A fitted model's guesses for materials that may not exist (not first-principles results):

When scandium orthoarsenate in #141 is calculated with ML-r²SCAN (remark: without LO-TO splitting), the highest Γ-point phonon frequency is 914 cm-1. We ran ML-r²SCAN and r²SCAN+rVV10 on ordered Ba0.5Ca0.5MgTe2 in #10 and found that its high-frequency dielectric constant ε∞ is 6.7. When Rb2NaScBr6 in Fm-3m is calculated with ML-r²SCAN+rVV10, the shear modulus μ is 12 GPa. When a dilute Ge solute in Pd in Fm-3m is calculated with ML-r²SCAN, the solution energy relative to the elemental solute is -1.4 eV. When Mo(110)/polar orthorhombic hafnia-type ZrO2(100) is calculated with ML-r²SCAN+rVV10 (remark: this method failed a lab check), the work of separation is 2.2 J/m². We ran ML-r²SCAN with HSE06's shift on non-crystalline Si22.6Al10.2Y3.6O59.2N4.5 (remark: a learned potential made the glass; this method failed a lab check) and found that its predicted Tauc bandgap Eg is 6.1 eV. When NaLiCdO2 in #156 is calculated with ML-r²SCAN (remark: without LO-TO splitting), the highest Γ-point phonon frequency is 534 cm-1. We ran ML-r²SCAN+rVV10 with HSE06 band edges on the InGaAs2(001) [zincblende (100)]/cubic CdS(100) interface and found that its valence band discontinuity ΔEv (positive if higher in InGaAs2) is 1.5 eV.